Estimates for ideal, clean interfaces

film of LiGa(111) on tetragonal ZrO₂(100) by ML-estimated r2SCAN+rVV10 (remark: this method failed a lab check: work of separation) => work of separation 1.5 J/m²
W(110)–LiYF₄(101) interface by ML-estimated r2SCAN+rVV10 (remark: this method failed a lab check: a work of adhesion's change between two substrates) => work of separation 0.6 J/m²
film of NbRh₃(100) on LaScO₃(100) by ML-estimated r2SCAN+rVV10 (remark: this method failed a lab check: work of separation) => work of separation 2.1 J/m²
film of PdGa(100) on Na(110) by ML-estimated r2SCAN+rVV10 => work of separation 1.4 J/m²
P63/mmc Zr(0001) on P-4m2 Si3Ge(112) [diamond structure (110)] by ML-estimated r2SCAN+rVV10 (remark: this method failed a lab check: work of separation) => work of separation 3.6 J/m²
Fd-3m LaMg2(111) on P-3m1 TiSe2(0001) by ML-estimated r2SCAN+rVV10 => work of separation 2 J/m²
film of MgCu₂(100) on SrTe(100) by ML-estimated r2SCAN+rVV10 (remark: this method failed a lab check: work of separation) => work of separation 1.2 J/m²
film of Nb₃Si(110) on TiSi(110) by ML-estimated r2SCAN+rVV10 => work of separation 4.3 J/m²
film of SiC₂N₄(100) on AlTaO₄(010) by ML-estimated r2SCAN+rVV10 => work of separation 1.2 J/m²
Pm-3m SmRh(110) on Fm-3m Al(110) by ML-estimated r2SCAN+rVV10 => work of separation 2.9 J/m²
film of Bi(0001) on Pt(100) by ML-estimated r2SCAN+rVV10 => work of separation 2.5 J/m²
film of NdCd(100) on InGaN₂(010) [wurtzite (10-10)] by ML-estimated r2SCAN+rVV10 (remark: this method failed a lab check: work of separation) => work of separation 3 J/m²
film of V₃B₂(201) on ThCl₄(101) by ML-estimated r2SCAN+rVV10 (remark: this method failed a lab check: work of separation) => work of separation 1.2 J/m²
film of Ni(111) on Co₂MnAl(111) by ML-estimated r2SCAN+rVV10 => work of separation 4.5 J/m²
film of Ni₃C(011̄2) on TiSi₂(001) [Cmcm] by ML-estimated r2SCAN+rVV10 => work of separation 4 J/m²
P-1 HfZrO4(101) [baddeleyite (-101)] on I4/mmm SrO2(001) by ML-estimated r2SCAN+rVV10 => work of separation 1.2 J/m²